Estimates for ideal, clean interfaces

Formula  Theory  Work of separation W_sep [J/m²]
I4/mmm OsAl2(001) on P-6m2 GaSe(0001)  surrogate r2SCAN+rVV10  0.6